Machine-learning estimates, not calculations

P6/mmm TaB2(10-11) on R-3 Ba2BiSbO6(10-14); ML-predicted r2SCAN+rVV10 (remark: this method failed a lab check: work of separation); work of interfacial separation 1.8 J/m2